Estimates from a network trained on simulations for possibly hypothetical materials

ML-DFT (r2SCAN) predicts that La6Ta2SnGe3 in P-3m1, trigonal has a states at Fermi level with spin-orbit coupling of 0.64 per eV per atom.